Approximate values from a learned model for real and hypothetical materials:

[ML-r²SCAN] Ru in Au at 700 K: free energy change per solute atom on segregation from the bulk to grain boundaries = -0.10 eV
[ML-r2SCAN+rVV10 on a learned potential's paths] AlSbTe₃ (space group Imm2), tellurium vacancy diffusion, ion charge: -2, path: the easiest: migration barrier = 0.85 eV
[ML-r²SCAN] amorphous Zr73Si15Ca8P4 (remark: a learned potential made the glass): ΔE_form = -0.29 eV atom⁻¹
[ML-HSE] Sr₄Bi₂Se (space group I-42d): estimated E_gap = 1.41 eV
[ML-HSE] CuCoF₄ (space group I4/mcm): estimated E_gap = 3.62 eV
[ML-r2SCAN+rVV10 with HSE06 band edges] Cr(110) deposited on rock salt-structured LiF(110): n-type Schottky barrier height = 5.23 eV
[ML-r2SCAN+rVV10] amorphous Ga34Al11Se55 (remark: a learned potential made the glass): ΔE_form = -0.67 eV atom⁻¹
[an ML model of a dielectric-dependent hybrid + spin-orbit coupling] interface of β-Al₀.₇₅In₀.₂₅GaO₃ with β-(Al₀.₇₅In₀.₂₅)₂O₃ grown on β-Bi₀.₅In₁.₅S₃(001) (remark: this method failed a lab check): VBO (β-Al₀.₇₅In₀.₂₅GaO₃ − β-Al₁.₅In₀.₅O₃) = 0.30 eV
[ML-r²SCAN] TiPd3Au3 (space group P-1), Pd and Ti on each other's sites, charge: 0: E_f (close antisite pair) = 0.74 eV
[ML-r2SCAN+rVV10] Y₆OsTe₂ (space group P-62m): heat of formation = -0.81 eV atom⁻¹
[ML-r²SCAN] BiNb₆S₈ (space group P-3): free-carrier plasma frequency = 2.21 eV
[ML-r²SCAN] AgPbF4 (space group I4/mcm): effective mass of holes = 4.6 m_0
[ML-r²SCAN] Sc₆ZnTe₃ (space group P2₁/m), (10-2) surface: work function φ = 3.33 eV
[ML-r2SCAN+rVV10] Rb₂CeYSe₄ (space group P2/m), calculated at 300 K: lattice thermal conductivity κ_pure of isotopically pure material = 2.90 W/m·K
[ML-HSE] Y₃Zn₄Ge₄ (space group Immm): estimated E_gap = 0.00 eV
[ML-r²SCAN] CoNi₅Zn₄ (space group P4/mmm): heat of formation = -0.17 eV atom⁻¹